# Output of a DFT surrogate for known or invented materials (not simulated directly)

ML-r2SCAN gives an OsRu electrode on a-HfSiO4 (remark: a learned potential made the glass) a work per unit area to separate the interface without relaxation of 1.12 J m⁻².
ML-r2SCAN with hybrid band edges gives the a-AlO1.29N0.14/Si interface (remark: a learned potential made the glass; this method failed a lab check) a conduction-edge offset (insulator relative to the semiconductor) of 1.41 eV.
ML-G0W0 with spin-orbit coupling predicts that ZrCrSi3Pd8Se26 (No. 1) has an estimated band gap of 0.67 eV.
ML-r2SCAN+rVV10 gives AgIn4Cd4AlTe2Se14 (No. 5) a K0 of 32.8 GPa.
ML-r2SCAN gives silver metavanadate (AgVO3) (No. 15) (at 300 K) a lattice thermal conductivity without isotope scattering of 1.03 W/mK.
ML-r2SCAN+rVV10 gives the AuAl2(111)/phosphorene monolayer contact an energy per unit area to separate the interface into unrelaxed slabs of 1.03 J m⁻².
ML-r2SCAN predicts that Li3YMo2O6(AsO4)2 (P-1) has a low-frequency dielectric constant of 13.0.
ML-r2SCAN+rVV10 gives the MoSi2(110)/BiOCl monolayer contact an energy per unit area to separate the interface into unrelaxed slabs of 0.50 J m⁻².